Estimates, from a fitted model

# ML-estimated energy gap [electron-volts]; ML-estimated Debye temperature [K]; ML-estimated formation enthalpy [eV/atom]; ML-estimated shear modulus [GPa]; ML-estimated static dielectric constant ε_s
Ag₂Gd₂Sb₂Se₉ (C2/m): 0.9 183 -0.8 18.8 27.5
Rb₁.₂Cs₀.₈In₃: 0.43 141 -0.26 9.6 21.2
AgPbSbSe₃: 0.76 161 -0.31 15.7 70
Cu₂O₄TaZr: 1.6 373 -2.3 65 21.0
Sn₀.₉₅Pb₀.₀₅Cl₂: 3.7 165 -1.1 9.7 28.1
Cs₂LiY₀.₉₇Tm₀.₀₃Cl₆: 7.5 204 -2.5 11.9 8.4
H6SeBr4 (P4/mnc): 4.3 131 -0.38 3.85 5.3
Li₀.₉Tl₀.₁In₂CuSe₄: 1.4 220 -0.73 18.2 10.4